Estimates for ideal, clean interfaces

| crystal | functional | remark | work of separation [J m-2] |
|---|---|---|---|
| P4/nmm ZrS(001) on P63/mmc Ti3Al(10-10) | ML-estimated r2SCAN+rVV10 | - | 2.33 |
| P6<sub>3</sub>/mmc La(0001)/Pm-3m KHgF<sub>3</sub>(110) | ML-estimated r2SCAN+rVV10 | this method failed a lab check: work of separation | 4.66 |
| Fm-3m Ag(111)/Fd-3m YRh<sub>2</sub>(100) | ML-estimated r2SCAN+rVV10 | - | 2.43 |
| Pm-3n Mo<sub>3</sub>Ge(100)/Aea2 Si<sub>2</sub>CN<sub>4</sub>(100) | ML-estimated r2SCAN+rVV10 | this method failed a lab check: work of separation | 1.96 |